Estimated by a model fitted to DFT

According to estimated r2SCAN+rVV10, a bct In(101)/rhombohedral KDyS2(10-14) stack (remark: this method failed a lab check: work of separation) has a work of separation W_sep of 0.58 J/m2.
At the estimated r2SCAN+rVV10 level, a face-centered cubic Al(100)/tetragonal TiAl(110) stack shows a work of separation W_sep of 3.44 J/m2.
According to estimated r2SCAN+rVV10, a rhombohedral RbTbSe2(11-20)/tetragonal LaOF(001) stack has a work of separation W_sep of 0.98 J/m2.
According to estimated r2SCAN+rVV10, Imma BaAg2(011) on Pnma Pt2Ge3(100) has a work of separation W_sep of 1.72 J/m2.
At the estimated r2SCAN+rVV10 level, a β-Co(110)/orthorhombic Sr2Sn(100) stack (remark: this method failed a lab check: work of separation) shows a work of separation W_sep of 1.79 J/m2.
According to estimated r2SCAN+rVV10, a C49 HfGe2(021)/orthorhombic AgCuS(010) stack (remark: this method failed a lab check: work of separation) has a work of separation W_sep of 1.45 J/m2.
According to estimated r2SCAN+rVV10, a CsCl-type YAg(111)/hexagonal NbAu2(11-20) stack has a work of separation W_sep of 3.06 J/m2.
According to estimated r2SCAN+rVV10, a cubic PdCu3(110)/orthorhombic VB(010) stack has a work of separation W_sep of 3.97 J/m2.
According to estimated r2SCAN+rVV10, a hexagonal HfB2(0001)/α-B6O(0001) stack (remark: this method failed a lab check: work of separation) has a work of separation W_sep of 5.23 J/m2.
According to estimated r2SCAN+rVV10, a trigonal Co2AlSi2(11-20)/TiO2(110) [P4_2/mnm] stack (remark: this method failed a lab check: work of separation) has a work of separation W_sep of 1.34 J/m2.
At the estimated r2SCAN+rVV10 level, the Pt(111)/ZrN(110) interface (remark: this method has passed no lab check, and failed one on pairs that react) shows a work of separation W_sep of 3.96 J/m2.
According to estimated r2SCAN+rVV10, a hexagonal ScB2(0001)/cubic Ir(111) stack has a work of separation W_sep of 5.42 J/m2.
At the estimated r2SCAN+rVV10 level, a B2 PrCd(111)/hexagonal close-packed Lu(0001) stack shows a work of separation W_sep of 2.04 J/m2.
According to estimated r2SCAN+rVV10, a cubic Nb3Pt(100)/tetragonal WSi2(001) stack has a work of separation W_sep of 4.47 J/m2.
At the estimated r2SCAN+rVV10 level, a monoclinic CuAl(10-1)/hexagonal Re(0001) stack shows a work of separation W_sep of 3.75 J/m2.
At the estimated r2SCAN+rVV10 level, a trigonal Ti6O(10-10)/matlockite-type BaHCl(001) stack (remark: this method failed a lab check: work of separation) shows a work of separation W_sep of 0.82 J/m2.